Estimates from a network trained on simulations for possibly hypothetical materials.

Compound & Symmetry & Theory & Remark & Result \\
\hline
junction between Hg₀.₀₆₂₅Zn₀.₇₅Cd₀.₁₈₇₅Se and GaAs on a (110) GaAs substrate & - & ML-HSE06+SOC & this method failed a lab check & VBO (first layer relative to the second layer) -0.72 eV \\
Nb8 Pt1 S24 Ti2 & Pmm2 & ML-r²SCAN+rVV10 & - & bulk modulus K 43.7 GPa \\
LaPd3Tc2 & Cmmm & ML-DFT-r2SCAN & - & estimated bandgap energy 0.00 eV \\
glassy magnesium titanium oxynitride (Mg₀.₇₆Ti₀.₂₄O₁.₁₄₉N₀.₀₆) & - & ML-DFT-r2SCAN & a learned potential made the glass & formation energy -2.78 eV atom⁻¹ \\